# Surrogate-model predictions for possibly hypothetical materials (not calculations)

compound & space group & method & K0 [GPa] \\
\hline
YTaRu4Sn2 & P4/mmm & ML-r²SCAN & 204 \\
Lu2MgSnO6 & P21/c & ML-r²SCAN & 170 \\